# Machine-learning estimates for real and hypothetical materials (not first-principles results)

We ran an ML model of a learned potential on amorphous SiSbSe (atomic ratio Si:Sb:Se = 27:14:59) and found that its ρ is 3.6 g/cc.
When amorphous GeAsSeS (atomic ratio Ge:As:Se:S = 7:16:73:4) is calculated with an ML model of a learned potential, the ρ is 4.0 g/cc.
When amorphous Si–Y–Ti–O–N (22.1 at.% Si, 11.1 at.% Y, 2.5 at.% Ti, 61.1 at.% O and 3.2 at.% N) is calculated with an ML model of a learned potential, the ρ is 3.3 g/cc.
When amorphous Si5Sb3Se2 is calculated with an ML model of a learned potential, the ρ is 4.3 g/cc.
When amorphous Si–Al–O–N (26.8 at.% Si, 12.6 at.% Al, 37 at.% O and 23.6 at.% N) is calculated with an ML model of a learned potential, the ρ is 2.7 g/cc.
When amorphous Ge–Al–Y–O–N (23.9 at.% Ge, 11.9 at.% Al, 4 at.% Y, 37.3 at.% O and 22.9 at.% N) is calculated with an ML model of a learned potential, the ρ is 4.0 g/cc.
We ran an ML model of a learned potential on amorphous Ge–Al–Ti–O (28.9 at.% Ge, 3.7 at.% Al, 1.4 at.% Ti and 66 at.% O) and found that its ρ is 3.1 g/cc.
We ran an ML model of a learned potential on amorphous Si65Al21Sc14 oxynitride with 24% N and found that its ρ is 2.7 g/cc.
We ran an ML model of a learned potential on amorphous Sb oxynitride with 20% N and found that its ρ is 5.0 g/cc.
We ran an ML model of a learned potential on amorphous Si–Ta–Sc–O–N (32.7 at.% Si, 1.4 at.% Ta, 1.8 at.% Sc, 48.7 at.% O and 15.4 at.% N) and found that its ρ is 2.8 g/cc.
We ran an ML model of a learned potential on amorphous Si32Ga17Se39Te12 and found that its ρ is 3.9 g/cc.
When amorphous Si–Mg–La–O–N (23.6 at.% Si, 11.2 at.% Mg, 3.9 at.% La, 55.8 at.% O and 5.5 at.% N) is calculated with an ML model of a learned potential, the ρ is 3.0 g/cc.
When amorphous Ta–Si–Ga–O (12.5 at.% Ta, 10.5 at.% Si, 9.9 at.% Ga and 67.1 at.% O) is calculated with an ML model of a learned potential, the ρ is 4.6 g/cc.
When amorphous SiTeS (atomic ratio Si:Te:S = 34:35:31) is calculated with an ML model of a learned potential, the ρ is 3.0 g/cc.
When amorphous Ta–Y–Al–O–N (22 at.% Ta, 7.9 at.% Y, 4.5 at.% Al, 49.9 at.% O and 15.8 at.% N) is calculated with an ML model of a learned potential, the ρ is 6.1 g/cc.
We ran an ML model of a learned potential on amorphous Ge10Ga5Se85 and found that its ρ is 4.1 g/cc.
We ran an ML model of a learned potential on amorphous Ge30Sb15S43Se12 and found that its ρ is 3.9 g/cc.
When amorphous Sc–Ga–La–O (25.2 at.% Sc, 8.4 at.% Ga, 6.4 at.% La and 60 at.% O) is calculated with an ML model of a learned potential, the ρ is 4.5 g/cc.
We ran an ML model of a learned potential on amorphous As69La31 oxynitride with 37% N and found that its ρ is 5.0 g/cc.
When amorphous Al70Ta16Mg14 oxide is calculated with an ML model of a learned potential, the ρ is 4.1 g/cc.
When amorphous Sb70Y30 oxynitride with 19% N is calculated with an ML model of a learned potential, the ρ is 5.1 g/cc.
We ran an ML model of a learned potential on amorphous Si–Sr–O–N (26.9 at.% Si, 13.2 at.% Sr, 45.5 at.% O and 14.4 at.% N) and found that its ρ is 3.3 g/cc.
When amorphous Y55Mg34Si11 oxide is calculated with an ML model of a learned potential, the ρ is 4.3 g/cc.
We ran an ML model of a learned potential on amorphous Si–Ta–La–O (18.6 at.% Si, 9.1 at.% Ta, 4.9 at.% La and 67.4 at.% O) and found that its ρ is 4.3 g/cc.